Estimated by a model fitted to DFT

When V(110) bonded to α-MoB-type MoB(110) is calculated with estimated r2SCAN+rVV10 (remark: this method has passed no lab check, and failed one on pairs that react), the work of separation is 5.16 J/m².

When a PtIn2(111)/ZrRh3(100) junction is calculated with estimated r2SCAN+rVV10, the work of separation is 2.83 J/m².

When an ilmenite-type CaSnO3(10-14)/CuBr(110) junction is calculated with estimated r2SCAN+rVV10, the work of separation is 0.8 J/m².

We ran estimated r2SCAN+rVV10 on an YAlO3(100)/Sr3P2O8(01-12) junction and found that its work of separation is 1.75 J/m².